Predictions of a model fitted to DFT for possibly hypothetical materials.

Within ML-r2SCAN with HSE06 band edges, an yttrium-site vacancy (V_Y) in yttrium oxyborate (Y3BO6) [Cmc21] (remark: further charges may be stable) is found to have a (0/-) charge transition level above the VBM of 1.40 eV.